Approximate values from a learned model for known or invented materials

1. Si(001)–Hf5Si3 interface, with Au segregated at the interface: ML-r2SCAN with HSE06 band edges (remark: this method failed a lab check) Schottky barrier height for electrons 0.39 eV